Estimated by a model fitted to DFT

With ML-r²SCAN+rVV10, we obtain for MgB₂(10-11) grown on Ni₃Si(111) a work of separation of 3.61 J/m².
Calculations on Fddd TiGe2(001) on P4/mmm FePd(001) with ML-r²SCAN+rVV10 yield a work of separation of 3.91 J/m².
Calculations on bcc W(111) grown on SrAg₅(10-10) with ML-r²SCAN+rVV10 yield a work of separation of 2.76 J/m².
With ML-r²SCAN+rVV10, we obtain for NiMnSb(110) grown on CaTe(100) (remark: this method failed a lab check: work of separation) a work of separation of 0.69 J/m².
Calculations on TaB₂(0001) grown on Ti₂N(110) with ML-r²SCAN+rVV10 yield a work of separation of 5.38 J/m².
Calculations on InTe(111) grown on NbTe₂(20-1) with ML-r²SCAN+rVV10 yield a work of separation of 0.5 J/m².
With ML-r²SCAN+rVV10, we obtain for I4/mmm Pt2Si(101) on Fm-3m Ac(111) a work of separation of 3.44 J/m².
With ML-r²SCAN+rVV10, we obtain for P63/mmc Ti(0001) on Fm-3m InTe(100) a work of separation of 2.41 J/m².
Calculations on I4/mcm CoSn2(100) on Imma MgB7(001) with ML-r²SCAN+rVV10 (remark: this method failed a lab check: work of separation) yield a work of separation of 2.19 J/m².
Calculations on Pt(111) grown on Cr₃Si(100) with ML-r²SCAN+rVV10 yield a work of separation of 4.92 J/m².
Calculations on MgCu₂(111) grown on ZrH₂(112) with ML-r²SCAN+rVV10 yield a work of separation of 2.33 J/m².
With ML-r²SCAN+rVV10, we obtain for P63/mmc Zr3Al3C5(0001) on Cmcm Pd3Te2(010) a work of separation of 2.69 J/m².
With ML-r²SCAN+rVV10, we obtain for LaNi₂(100) grown on Na₃AgO₂(001) (remark: this method failed a lab check: work of separation) a work of separation of 1.66 J/m².
With ML-r²SCAN+rVV10, we obtain for the interface between AgMg(110) and Hf-terminated SrHfO₃(010) (orthorhombic perovskite type) (remark: this method failed a lab check: a work of adhesion's change between two substrates) a work of separation of 1.07 J/m².
With ML-r²SCAN+rVV10, we obtain for BiNbO₄(010) grown on SnNb₂O₆(100) a work of separation of 1.37 J/m².
With ML-r²SCAN+rVV10, we obtain for Na₂Se(110) grown on CaBr₂(110) a work of separation of 0.37 J/m².
Calculations on SrTl(100) grown on Cu₃TaSe₄(100) with ML-r²SCAN+rVV10 (remark: this method failed a lab check: work of separation) yield a work of separation of 1.62 J/m².
Calculations on PdTe(10-10) grown on Co₃O₄(100) with ML-r²SCAN+rVV10 (remark: this method failed a lab check: work of separation) yield a work of separation of 1.71 J/m².
With ML-r²SCAN+rVV10, we obtain for NbB(001) grown on AuZn(110) a work of separation of 3.31 J/m².
Calculations on tetragonal MoO₂(101) grown on CuAl₂(211) with ML-r²SCAN+rVV10 yield a work of separation of 2.21 J/m².
With ML-r²SCAN+rVV10, we obtain for Zr₂Si(101) grown on Si(110) (remark: this method failed a lab check: work of separation) a work of separation of 2.91 J/m².
With ML-r²SCAN+rVV10, we obtain for Ca₂Ge(001) grown on TeO₂(100) a work of separation of 2.62 J/m².
Calculations on Fd-3m TiW(100) [bcc (100)] on Fm-3m ThGe(100) with ML-r²SCAN+rVV10 yield a work of separation of 3.37 J/m².
Calculations on LaMg₂(100) grown on Ag(100) with ML-r²SCAN+rVV10 yield a work of separation of 1.85 J/m².
With ML-r²SCAN+rVV10, we obtain for P63/mmc Zr3Al3C5(0001) on F-43m BeS(111)A (remark: this method failed a lab check: work of separation) a work of separation of 2.36 J/m².
Calculations on ScGe(111) grown on SrPd₂(110) with ML-r²SCAN+rVV10 yield a work of separation of 2.29 J/m².
Calculations on V₃B₂(100) grown on TiS₂(0001) with ML-r²SCAN+rVV10 (remark: this method failed a lab check: work of separation) yield a work of separation of 2.67 J/m².
With ML-r²SCAN+rVV10, we obtain for Fm-3m Rh(111) on Pm-3m SrMnO3(111) (remark: this method failed a lab check: work of separation) a work of separation of 2.29 J/m².
With ML-r²SCAN+rVV10, we obtain for the interface between Ce(111) and B-terminated TaB₂(0001) (aluminium diboride type) (remark: this method has passed no lab check, and failed one on pairs that react) a work of separation of 4.81 J/m².
Calculations on Hf(10-11) grown on BP(111)B with ML-r²SCAN+rVV10 (remark: this method failed a lab check: work of separation) yield a work of separation of 4.1 J/m².
Calculations on Pm-3m CoGa(110) on Pnma SrSnO3(001) with ML-r²SCAN+rVV10 (remark: this method failed a lab check: work of separation) yield a work of separation of 1.55 J/m².
With ML-r²SCAN+rVV10, we obtain for the interface between Ru(0001) and Ta₂C(0001) (anti-CdI2 type) (remark: this method has passed no lab check, and failed one on pairs that react) a work of separation of 6.14 J/m².